monoclinic K5TcO6 in C2/m, #12 | ML-r2SCAN | m*_pol (electron): 6 m_0
Ca2Nb2O7 in P-31m | ML-r2SCAN | m*_pol (electron): 9 m_0
orthorhombic Y2CuHfO6 in Pbcn, #60 | ML-r2SCAN | m*_pol (electron): 5 m_0
monoclinic NiSiSe3 in C2/m, #12 | ML-r²SCAN+rVV10 and r²SCAN | m*_pol (electron): 0.6 m_0